| Crystal | Symmetry | System | Method | Remark | Result |
|---|---|---|---|---|---|
| MgSe$_{0.1875}$S$_{0.8125}$–Al$_{0.625}$Ga$_{0.375}$P$_{0.75}$Sb$_{0.25}$ heterointerface grown on GaAs(001) | - | - | ML-HSE06+SOC | this method failed a lab check | E$_{c}$(Al$_{0.625}$Ga$_{0.375}$P$_{0.75}$Sb$_{0.25}$) - E$_{c}$(MgS$_{0.8125}$Se$_{0.1875}$) -0.3 eV |
| SnTe(110) covered by SrMg(110) | - | - | ML-r²SCAN+rVV10 with HSE06 band edges | this method failed a lab check | Φ$_{Bn}$ 0.2 eV |
| ordered Cs$_{0.75}$K$_{0.1875}$Rb$_{0.0625}$Au | P3, trigonal | - | ML-DFT (r2SCAN) | - | predicted band gap 1.2 eV |
| Cs2SiTaSe4 | Fddd | - | ML-r²SCAN+rVV10 | - | G 7 GPa |
| Cu2 Li1 Nb1 Se4 | P$\bar{4}$2m, tetragonal | - | ML-hybrid DFT (HSE06) | - | high-frequency dielectric constant ε$_{∞}$ 5.2 |
| Au4 Mg1 Sc1 Zn2 | R$\bar{3}$m, rhombohedral | - | ML-DFT (r2SCAN) | - | predicted band gap 0.0 eV |
| Hf-doped Al at 600 K | - | - | ML-DFT (r2SCAN) | - | segregation free energy at grain boundaries (ΔF$_{seg}$) -0.3 eV |
| Ge3 N6 Si1 Zn1 | Amm2, orthorhombic | (111) surface plane | ML-DFT (r2SCAN) | - | specific surface energy 2.0 J/m² |
| Ga1 O8 Rb3 V2 | P$\bar{3}$m1, trigonal | (0001) surface plane | ML-DFT (r2SCAN) | - | VBM depth below vacuum 5.7 eV |
| 6H-SiC(0001) with a Fe$_{2}$B overlayer | - | - | ML-r²SCAN with HSE06 band edges | this method failed a lab check | Φ$_{Bn}$ 0.9 eV |
| Ge(111) with a ScRh$_{3}$ overlayer | - | - | ML-r²SCAN with HSE06 band edges | this method failed a lab check | Φ$_{Bn}$ 0.6 eV |
| Cd2FeZrSi2O9F | P-1 | - | ML-DFT (r2SCAN) | - | m$_{e}$* 22 m_e |
| B4 Mn1 U1 | Pbam, orthorhombic | (100) surface plane | ML-DFT (PBEsol) | - | work function Φ 4.1 eV |
| melt-quenched amorphous Hf$_{0.43}$Al$_{0.38}$Sr$_{0.19}$O$_{1.62}$ | - | - | ML-r²SCAN+rVV10 | a learned potential made the glass | elastic modulus (E) 116 GPa |
| Cs1 S4 Sm1 Sn1 | P2$_{1}$2$_{1}$2$_{1}$, orthorhombic | antisite samarium on the cesium sublattice | ML-hybrid DFT (HSE06) | further charges may be stable; 4f levels left out | (+/0) thermodynamic transition level above the valence band edge 2.2 eV |
| Ti$_{3}$B$_{4}$(001)/TiN(100) junction | - | - | ML-r²SCAN+rVV10 | this method failed a lab check | W$_{sep}$ 2.9 J/m² |
| BaTi$_{0.75}$Zr$_{0.25}$O$_{3}$–NaSbO$_{3}$ heterointerface grown on CaTiO$_{3}$(001) | - | - | an ML model of a dielectric-dependent hybrid+SOC | this method failed a lab check | E$_{v}$(BaZr$_{0.25}$Ti$_{0.75}$O$_{3}$) - E$_{v}$(NaSbO$_{3}$) 1.1 eV |
| Ir(111) on Si-ended W5Si3(110) (W5Si3 structure) | - | - | ML-r²SCAN+rVV10 | this method failed a lab check | W$_{sep}$ 4.3 J/m² |
| melt-quenched amorphous Sb$_{0.43}$Ga$_{0.37}$Te$_{0.2}$ | - | - | ML-r²SCAN with HSE06's shift | a learned potential made the glass; this method failed a lab check | predicted Tauc optical gap 0.4 eV |
| SiO$_{2}$/HfO$_{2}$ (amorphous, oxide dipole layer with Cs/Dy = 75/25) | - | - | ML-DFT (r2SCAN) | a learned potential made the glass; this method failed a lab check; the HfO2 is largely crystalline | threshold voltage shift -1.77 V |
| CaNp3ScAsS9 | C2/c | - | ML-hybrid DFT (HSE06) | - | high-frequency dielectric constant ε$_{∞}$ 8.0 |
| La1 O1 Sb1 | I4/mmm, tetragonal | (110) surface plane | ML-DFT (r2SCAN) | - | work function Φ 3.3 eV |
| Ca4 O11 Ti2 W1 | I4$_{1}$/a, tetragonal | - | ML-DFT (r2SCAN) | - | average linear thermal expansion coefficient at room temperature 10 ppm/°C |
| ScB2 on Si(001), with segregated Bi | - | - | ML-DFT (r2SCAN) | - | interfacial energy σ 1.6 J/m² |
| ordered Ba$_{0.5}$Sr$_{0.5}$Ta$_{2}$FeN$_{4}$ | Cm, monoclinic | - | ML-DFT (r2SCAN) | - | enthalpy of formation -1.0 eV/atom |
| single-layer Bi$_{2}$Te$_{3}$ on an Ir(100) electrode | - | - | ML-r²SCAN+rVV10 with HSE06 band edges | this method failed a lab check | Φ$_{Bn}$ -0.5 eV |
| O10 Sn1 Te2 Zr1 | C2/c, monoclinic | - | ML-hybrid DFT (HSE06) | - | high-frequency dielectric constant ε$_{∞}$ 3.9 |
| Au1 Ba1 Pu1 Te3 | Cmcm, orthorhombic | - | ML-hybrid DFT (HSE06) | - | predicted band gap 0.9 eV |
| Ir2 Mn5 | C2/m, monoclinic | (001) surface plane | ML-RPBE | - | DFT (RPBE) adsorption energy for O* -0.8 eV |
| Ga1 Ti1 Zr2 | P4/mmm, tetragonal | - | ML-DFT (r2SCAN) | - | bulk modulus K 103 GPa |
| ordered Hg$_{0.5}$Cd$_{0.5}$Te$_{0.5}$Se$_{0.5}$ | R3m, rhombohedral | europium replacing mercury | ML-hybrid DFT (HSE06) | further charges may be stable | (+/0) thermodynamic transition level above the valence band edge 0.0 eV |
| Ta(110)/Ca$_{2}$Ge(011) junction | - | - | ML-r²SCAN+rVV10 | this method failed a lab check | W$_{sep}$ 2.0 J/m² |